Machine-learning estimates, not calculations

* Hf(0001) deposited on LaOBr(001): surrogate r²SCAN+rVV10 (remark: this method failed a lab check: a work of adhesion's change between two substrates) W_sep 0.62 J/m^2
* PrCd(111) (Pm3̄m)/SrTiO₃(100) (Pm3̄m) stack: surrogate r²SCAN+rVV10 (remark: this method failed a lab check: work of separation) W_sep 2.17 J/m^2
* I4/m Ti5Se4(100) on Fm-3m HfC(100): surrogate r²SCAN+rVV10 W_sep 0.85 J/m^2
* Mo₂C(010) (Pbcn)/DyCl₃(010) (Cmcm) stack: surrogate r²SCAN+rVV10 (remark: this method failed a lab check: work of separation) W_sep 1 J/m^2